Estimates, from a fitted model

For each compound: ML-estimated bulk modulus [GPa]; ML-estimated formation enthalpy [eV/atom]
EuAgF4: 76, -3.09
EuB2: 120, -0.45
monoclinic Sm2S5 (C2/c): 68, -1.75
SrMn3Fe8As8: 80, -0.35
cubic B0.7C0.3N0.67 (F-43m): 389, -1.07
cubic V0.94Zr0.06C0.87 (Fm-3m): 262, -0.57
Sc1.43Hf0.4F2.57: 82, -3.32
Ag3As3P4O16: 39.0, -1.75